Estimates for ideal, clean interfaces

We ran surrogate r²SCAN+rVV10 on C2/c ZrMo2O8(20-1) on Fm-3m Xe(111) and found that its work of separation is 0.1 J/m².